| compound | space group | theory | cohesive energy [eV/atom] |
|---|---|---|---|
| Ce8Sn2Ge | C2/m | ML-DFT-r2SCAN | 4.4 |
| Li$_2$TlCa$_4$InO$_8$ | I4mm | ML-r2SCAN+rVV10 | 4.9 |
| Mg$_3$Ta$_4$Nb$_{16}$Cu | Fmmm | ML-DFT-r2SCAN | 5.9 |
| Ba$_3$O$_2$Cl | C2/m | ML-DFT-r2SCAN | 4.8 |
| Li2TeS3 | P21/c | ML-r2SCAN+rVV10 | 3.3 |
| SnAl5Au2 | Pnma | ML-DFT-r2SCAN | 3.7 |
| TiV$_2$Si$_2$ | I4/mmm | ML-DFT-r2SCAN | 5.3 |
| NbCrNi$_5$Sb$_2$ | C2/m | ML-DFT-r2SCAN | 4.4 |